{"formula": "In0.82Ge0.12Al0.06O1.56 glass", "xc": "ML-r2SCAN", "remark": "a learned potential made the glass", "DC dielectric constant": 15.0}
{"formula": "LiO(10-12)/MoSe2(0001) heterojunction, lattice match 2", "xc": "ML-r²SCAN+rVV10 with HSE06 band edges", "valence band lineup (LiO measured from MoSe2) [eV]": -0.98}
{"formula": "(111)-oriented cubic dicesium selenide surface", "sg": "#225", "case": "from the bulk band edges", "xc": "ML-r²SCAN+rVV10", "ionization energy [eV]": 2.82}
{"formula": "orthorhombic dilithium chromate", "sg": "#31", "xc": "ML-r2SCAN", "εs": 5.72}
{"formula": "amorphous Ga25Ge75", "xc": "ML-HSE06", "remark": "a learned potential made the glass", "estimated electronic band gap ignoring tail states [eV]": 1.68}
{"formula": "monoclinic Bi3 Na1 S5", "sg": "#15", "xc": "ML-r²SCAN+rVV10", "shear elastic modulus [GPa]": 21.9}
{"formula": "monoclinic diniobium pentoxide", "sg": "#12", "case": "tungsten at the niobium position, in the growth limit that most favours this defect", "xc": "ML-r²SCAN with HSE06 band edges", "remark": "further charges may be stable", "defect formation energy E^f for a mid-gap Fermi level [eV]": -1.04}
{"formula": "(100)-oriented cubic Ag1 Sb7 surface", "sg": "#225", "xc": "ML-r2SCAN", "specific surface energy [J m-2]": 0.32}
{"formula": "In0.125Al0.875As0.125Sb0.875/AlSb on GaSb(001)", "xc": "ML-HSE06 + SOC", "remark": "this method failed a lab check", "conduction band lineup (AlSb measured from In0.125Al0.875As0.125Sb0.875) [eV]": 0.01}
{"formula": "Ti6Co5Ga", "sg": "Immm", "case": "neutral Co vacancy, Co-rich", "xc": "ML-r2SCAN", "defect formation enthalpy ΔHf [eV]": 1.75}
{"formula": "Mg0.6Si0.21Al0.1Ta0.09O1.4 glass", "xc": "ML-r2SCAN", "remark": "a learned potential made the glass", "ΔEf [eV per atom]": -2.94}
{"formula": "amorphous As86La8Ti6 oxynitride with 37% N", "xc": "ML-HSE06", "remark": "a learned potential made the glass", "estimated electronic band gap taking tail states into account [eV]": 3.04}
{"formula": "In0.75Al0.1875Ga0.0625As/InxGa1−xAs (x = 0.5) heterostructure on a (110) AlAs0.875Sb0.125 substrate", "xc": "ML-HSE06 + SOC", "remark": "this method failed a lab check", "conduction band lineup (In0.5Ga0.5As measured from In0.75Al0.1875Ga0.0625As) [eV]": -0.05}
{"formula": "Tl2CaCeS4", "sg": "P2/m", "case": "(101) surface, from the bulk band edges", "xc": "ML-r²SCAN+rVV10", "ionization energy [eV]": 4.90}
{"formula": "triclinic elemental phosphorus", "sg": "#2", "case": "substitutional silicon, in the growth limit that most favours this defect", "xc": "ML-r²SCAN+rVV10 with HSE06 band edges", "remark": "further charges may be stable", "defect formation energy E^f for a mid-gap Fermi level [eV]": 1.25}
{"formula": "tetragonal Mg1 Ru2 Y3", "sg": "#123", "xc": "ML-r2SCAN", "ωp [eV]": 4.46}